Machine-learning estimates, not calculations

Ni$_3$Sn$_4$(001) (C2/m)/Sc$_5$Ge$_3$(10$\bar{1}$0) (P6$_3$/mcm) junction by ML-estimated r2SCAN+rVV10 → work of separation 2.51 J/m²
ZrW$_2$(110) (Fd$\bar{3}$m)/Ga$_2$AsP(100) (P$\bar{4}$m2) [zincblende (110)] junction by ML-estimated r2SCAN+rVV10 (remark: this method failed a lab check: work of separation) → work of separation 3.64 J/m²
LiZn(111) (Fd$\bar{3}$m)/CuBSe$_2$(110) (I$\bar{4}$2d) junction by ML-estimated r2SCAN+rVV10 (remark: this method failed a lab check: work of separation) → work of separation 0.82 J/m²
YSi$_2$(11$\bar{2}$0) (P6/mmm)/NbB$_2$(0001) (P6/mmm) junction by ML-estimated r2SCAN+rVV10 → work of separation 3.47 J/m²
MgSiAs$_2$(001) (I$\bar{4}$2d)/CsBr(100) (Pm$\bar{3}$m) junction by ML-estimated r2SCAN+rVV10 → work of separation 0.8 J/m²
Tc(0001) (P6$_3$/mmc)/SrZn$_2$P$_2$(10$\bar{1}$1) (P$\bar{3}$m1) junction by ML-estimated r2SCAN+rVV10 (remark: this method failed a lab check: work of separation) → work of separation 1.86 J/m²
Pm-3m ScPd3(100) on P63/mmc Ti2AlC(0001) by ML-estimated r2SCAN+rVV10 → work of separation 4.52 J/m²
PdAs$_2$(110) (Pa$\bar{3}$)/NbP(101) (I4$_1$md) junction by ML-estimated r2SCAN+rVV10 → work of separation 2.81 J/m²
Fm-3m KCl(110) on F-43m GaP(110) by ML-estimated r2SCAN+rVV10 → work of separation 0.3 J/m²
Ta$_5$B$_6$(010) (Cmmm)/MgCN$_2$(01$\bar{1}$2) (R$\bar{3}$m) junction by ML-estimated r2SCAN+rVV10 (remark: this method failed a lab check: work of separation) → work of separation 1.12 J/m²
KBr(100) (Fm$\bar{3}$m)/ZrO$_2$(100) (P4$_2$/nmc) junction by ML-estimated r2SCAN+rVV10 → work of separation 0.46 J/m²
P-31m Ta2N(10-10) on I-42d CuBS2(101) by ML-estimated r2SCAN+rVV10 (remark: this method failed a lab check: work of separation) → work of separation 2.76 J/m²